Learned estimates of DFT results (not first-principles results):

With ML-r2SCAN+rVV10, we obtain for Mg4Nb2O9(0001) (P-3c1) on an AlAs(110) (F-43m) substrate a shortest distance across of 2.0 Å.
Calculations on Zr5HfN3 (space group Cmmm) with ML-r2SCAN+rVV10 yield a cohesive energy of 7.1 eV/atom.
With ML-r2SCAN+U, we obtain for MnBa3O5 (space group I4/mcm) a net moment of 0.00 μB/atom.
With ML-r2SCAN+rVV10, we obtain for PdCr2Sc3Y6Se16 (space group Imma) a Poisson ratio of 0.31.
Calculations on Zr2Te7Se4 (space group Pbca) with ML-r2SCAN yield an elastic constant (C13) of 12 GPa.
Calculations on SrCa2Te4Pd3Au2 (space group C2/c) with ML-r2SCAN yield a highest plasma frequency of 1.8 eV.
Calculations on Pt5Ag5La2 (space group Pmmm) with ML-r2SCAN yield an interband ε2 (1.5 eV) of 27.
Calculations on VTi4Ge3 (space group P4/mmm) with ML-r2SCAN yield a resistivity times mean free path of 22 ×10⁻¹⁶ Ω m².